Neural-network predictions for known or invented materials:

Compound; Method; Interfacial energy [J/m2]
LaIr2 deposited on ZnSe (110); ML-r2SCAN; -0.21